These calculated values have been blurred a little, so none is exact

When the N(O)-Ta(Hf) associate in ordered Hf0.5Zr0.5O2 in Pc (long-range-ordered alloy) is calculated with approximate DFT-HSE06, the transition level above valence band (-1/-2) is 5.31 eV.